Formula & Theory & Remark & Unrelaxed work of separation [J/m²] \\
\hline
crystalline IrW on amorphous ZrO2 & ML-r2SCAN meta-GGA & a learned potential made the glass & 3.1 \\
MoTc gate on Al2O3 & ML-r2SCAN meta-GGA & a learned potential made the glass & 2.3 \\
crystalline Fe3HfN4 gate on Al2O3 & ML-r2SCAN meta-GGA & a learned potential made the glass & 1.5 \\
HfPt gate on Al2O3 & ML-r2SCAN meta-GGA & a learned potential made the glass & 3.0 \\